# Surrogate-model predictions for materials that may not exist

Q: What does ML-r2SCAN with HSE06 band edges give for a Ge-site vacancy in orthorhombic dicalcium germanide (remark: further charges may be stable)?
A: The (1+/0) donor level above the valence band is 0.63 eV.

Task: estimate the ML-HSE06 result for Ba on K's site in KTlTe2 (I-42d) (remark: further charges may be stable).
Answer: (1+/0) donor level above the valence band 1.06 eV

Task: estimate the ML-HSE06 result for N on C's site in GeC (C2) (remark: further charges may be stable).
Answer: (1+/0) donor level above the valence band 2.27 eV

Task: estimate the ML-HSE06 result for As substituting for Se in Ga2LuScSe6 (Pm) (remark: further charges may be stable).
Answer: (1+/0) donor level above the valence band 0.32 eV

Task: estimate the ML-r2SCAN with HSE06 band edges result for the Li interstitial in BaCu2Se2 (Pnma) (remark: further charges may be stable).
Answer: (1+/0) donor level above the valence band 1.75 eV

Q: What does ML-r2SCAN with HSE06 band edges give for Cl on S's site in RhSbS3 (Pnma) (remark: further charges may be stable)?
A: The (1+/0) donor level above the valence band is 1.12 eV.

Task: estimate the ML-HSE06 result for the H interstitial in Ga2O3 (gallium oxide) (C2/m) (remark: further charges may be stable).
Answer: (1+/0) donor level above the valence band 4.21 eV

Task: estimate the ML-r2SCAN with HSE06 band edges result for Au substituting for Mg in AsMgPSi (Cc) (remark: further charges may be stable).
Answer: (1+/0) donor level above the valence band 0.26 eV

Q: What does ML-HSE06 give for Cl on O's site in PbTiO3 (I4/m) (remark: further charges may be stable)?
A: The (1+/0) donor level above the valence band is 2.87 eV.

Task: estimate the ML-HSE06 result for Tm substituting for Cd in ordered Mg0.75Cd0.25Te (P-43m) (remark: further charges may be stable; 4f levels left out).
Answer: (1+/0) donor level above the valence band 2.72 eV

Q: What does ML-r2SCAN with HSE06 band edges give for a Si antisite on the Be site in AsBePSi (Cc) (remark: further charges may be stable)?
A: The (1+/0) donor level above the valence band is 1.62 eV.

Task: estimate the ML-r2SCAN+rVV10 with HSE06 band edges result for Pt substituting for Sc in GaSc3Te6 (Cmc21) (remark: further charges may be stable).
Answer: (1+/0) donor level above the valence band 0.15 eV

Q: What does ML-HSE06 give for Mg substituting for Rb in CaCd2KO4Rb (P21) (remark: further charges may be stable)?
A: The (1+/0) donor level above the valence band is 2.77 eV.

Q: What does ML-r2SCAN with HSE06 band edges give for B substituting for N in N4WZn3 (Pmn21) (remark: further charges may be stable)?
A: The (1+/0) donor level above the valence band is 1.26 eV.

Q: What does ML-r2SCAN+rVV10 with HSE06 band edges give for Se on W's site in W3Te2Se4 (P-6m2) (remark: further charges may be stable)?
A: The (1+/0) donor level above the valence band is 0.35 eV.

Q: What does ML-r2SCAN+rVV10 with HSE06 band edges give for C substituting for Bi in Au3Bi4Y3 (I-43d) (remark: further charges may be stable)?
A: The (1+/0) donor level above the valence band is 0.23 eV.